In place of calculations or measurements, all entries below give a machine-learned model's estimate of what the named method would yield. Some random noise has been added.

We consider a film of Au(001) on MgO(001) with 6.3 atoms of Ti per square nanometre at the interface (remark: this method failed a lab check: a work of adhesion's change between two substrates), for which the estimated r2SCAN+rVV10 relaxed interfacial work of separation is about 1.50 J/m2.
According to estimated HSE06, the complex binding energy for neutral defects (energy cost of separating the pair) for the La_In–N_P center in zincblende InP equals 1.1 eV.
For an interface between ZrSi2 and SiGe(100) containing the Sc interstitial (remark: an idealized interface), the estimated r2SCAN interface segregation energy (referenced to the dopant inside the semiconductor, negative if the best interface site attracts it) is about -1.9 eV.
For a system consisting of Pd(111) on Ta2C(01-12) with 1.3e15 atoms/cm² of N where the two meet (remark: this method has passed no lab check, and failed one on pairs that react), the estimated r2SCAN+rVV10 relaxed work of separation (cost per unit area of detaching the film, with the impurity on the more favourable face) is 1.3 J/m2.
Q: What is the estimated r2SCAN dopant segregation energy (positive if the dopant prefers the semiconductor interior to every interface site) for Cu at an interstitial site placed at the NbAu2-on-Si(100) interface (remark: an idealized interface)? A: -1.3 eV.
Checked the estimated r2SCAN relaxed film-substrate work of separation for the CuZn(110)-on-CoSi2(111) interface carrying 0.38 ML of P (remark: not checked against measurements) and got 1.3 J/m2.
In this work, the segregation energy (minimum dopant energy over interface sites minus its energy within the semiconductor) for an interstitial O atom at an interface site in the Pt2Ge/Si(111) stack (remark: an idealized interface) at the estimated r2SCAN level is -0.7 eV.
